Estimates for ideal, clean interfaces

estimated r2SCAN+rVV10 run on Pu2C3-type Y2C3 (110) on a rhombohedral Sr2NBr (10-14) substrate (remark: this method failed a lab check: work of separation) finished: work of interfacial separation = 1.21 J m-2
estimated r2SCAN+rVV10 run on tetragonal Ta2Ni (110) on a cubic InP (111)A substrate (remark: this method failed a lab check: work of separation) finished: work of interfacial separation = 3.27 J m-2
estimated r2SCAN+rVV10 run on hexagonal WC (10-10) on an orthorhombic CaCl2 (100) substrate (remark: this method failed a lab check: work of separation) finished: work of interfacial separation = 0.21 J m-2
estimated r2SCAN+rVV10 run on CuZn(110) on LaGaO3(010) (orthorhombic perovskite structure) (remark: this method failed a lab check: a work of adhesion's change between two substrates) finished: work of separation (WoS) = 1.77 J m-2
estimated r2SCAN+rVV10 run on hexagonal TaSi2 (0001) on a tetragonal PtS (112) substrate (remark: this method failed a lab check: work of separation) finished: work of interfacial separation = 3.46 J m-2
estimated r2SCAN+rVV10 run on Fddd TiGe2(001) on P21212 Pd7Se4(010) finished: work of interfacial separation = 2.56 J m-2
estimated r2SCAN+rVV10 run on Ag(111) on MoN(0001) (δ-MoN structure) (remark: this method has passed no lab check, and failed one on pairs that react) finished: work of separation (WoS) = 1.75 J m-2
estimated r2SCAN+rVV10 run on MAX-phase Ti2GaN (0001) on a ferroelectric orthorhombic HfO2 (110) substrate (remark: this method failed a lab check: work of separation) finished: work of interfacial separation = 2.86 J m-2
estimated r2SCAN+rVV10 run on orthorhombic CuTe (001) on a tetragonal MnIr (112) substrate finished: work of interfacial separation = 1.48 J m-2
estimated r2SCAN+rVV10 run on tetragonal Zr3Te (110) on a hexagonal Ru (10-10) substrate finished: work of interfacial separation = 5.21 J m-2
estimated r2SCAN+rVV10 run on cubic Rb2Te (110) on a rhombohedral RbHoO2 (0001) substrate finished: work of interfacial separation = 0.18 J m-2
estimated r2SCAN+rVV10 run on orthorhombic SiSe2 (100) on a tetragonal MgF2 (100) substrate finished: work of interfacial separation = 0.16 J m-2